Output of a DFT surrogate (not first-principles results).

Within ML-r²SCAN+rVV10, the P-43m Cu3TaTe4(110)/Pbam Ti9Se2(010) interface (remark: this method failed a lab check) is found to have an interface separation energy of 1.38 J m-2.

the Pm-3m SrTiO3(100)/Pm-3m SrTiO3(110) interface was studied in ML-r²SCAN+rVV10 (remark: this method failed a lab check), where its interface separation energy equals 1.70 J m-2.